Surrogate-model predictions for possibly hypothetical materials.

a-Tb0.9Si0.1O1.55 on SiGe / ML-r2SCAN with hybrid band edges (remark: a learned potential made the glass; this method failed a lab check; 4f levels left out) / CBO (Tb0.9Si0.1O1.55 − SiGe) 2.13 eV
Zn3EuGeN4 in I4_1cd, No. 110 / ML-r2SCANh / ε_inf 6.41
crystalline TiFeN2 on a-ZrO2 / ML-r2SCAN (remark: a learned potential made the glass; this method failed a lab check) / WF_eff 3.89 eV
amorphous B43C12N45 (at.%, 3.109 g/cc) / ML-r2SCAN+rVV10 (remark: a learned potential made the glass) / Young's modulus of elasticity 529 GPa
Ca3Rh4Al12 in Pmm2 / ML-r2SCAN / ω_p 3.43 eV
ordered CdTe0.75S0.25 in Pmm2, No. 25, Cl on the Te site (Cl_Te) / ML-HSE06 (remark: further charges may be stable) / trap level E_t − E_v (+1/0) 1.33 eV
amorphous As73Sc18Sr9 oxynitride with 29% N / ML-r2SCAN (remark: a learned potential made the glass) / energy of formation (E_form) -1.80 eV atom⁻¹
Zn14Be2Zr7Hf43 in P4mm, No. 99 / ML-r2SCAN / B_0 112 GPa
HgMgS2 in Pmn21, interstitial S / ML-r2SCAN+rVV10 with HSE06 band edges (remark: further charges may be stable) / trap level E_t − E_v (+1/0) 0.61 eV
YScS3 in P21/m, Cd on Y's site, in the growth that favours it most / ML-r2SCAN+rVV10 with HSE06 band edges (remark: further charges may be stable) / formation energy with the Fermi level at midgap 0.84 eV
Sr2GaGeP in P21/m / ML-r2SCAN+rVV10 / predicted energy band gap 0.11 eV
monolayer WSSe (Se side down) on TaC(100) / ML-r2SCAN+rVV10 with HSE06 band edges (remark: this method failed a lab check) / Φ_Bn 0.45 eV
Mn2SnO6 in P-31m, As on Mn's site / ML-r2SCAN+rVV10 with HSE06 band edges (remark: further charges may be stable) / acceptor ionization energy (0/-1) 2.86 eV
film of SiC(110) (F-43m) on orthorhombic GeSe(100) / ML-r2SCAN+rVV10 with HSE06 band edges / VBO (SiC − GeSe) -0.88 eV
Rh(111)/TiC(110) interface / ML-r2SCAN+rVV10 (remark: this method failed a lab check) / ideal work of separation 5.29 J/m^2
CaCO3 in Pnma, C and O on each other's sites, charge: 0 / ML-r2SCAN / antisite pair formation energy (nearby sites) 9.33 eV
Cu2Cs6Ge3S4O3 in P-1, No. 2 / ML-r2SCAN / high-frequency dielectric constant ε_∞ (r2SCAN) 3.78
La2CoCuZn in P21/m / ML-r2SCAN / B_0 52 GPa
(010) MgRb2O2 surface in Ibam, No. 72 / ML-r2SCAN+rVV10 / E_vac − E_VBM 2.21 eV
film of rhombohedral AlF3(01-12) on SiO2(101) (P4_12_12) / ML-r2SCAN+rVV10 with HSE06 band edges / VBO (AlF3 − SiO2) -2.38 eV
SrZn2(AsO4)2 in P21/c / ML-r2SCAN / predicted energy band gap 3.79 eV
rhombohedral AlF3(0001)/cubic BeS(110) interface / ML-r2SCAN+rVV10 (remark: this method failed a lab check) / ideal work of separation 1.02 J/m^2
RaFe2O3(OH)2·7H2O in P-1, No. 2 / ML-r2SCAN+U+rVV10 / B_0 32.0 GPa
amorphous (SiO2)0.817(Y2O3)0.183 / ML-r2SCAN (remark: a learned potential made the glass) / energy of formation (E_form) -3.18 eV atom⁻¹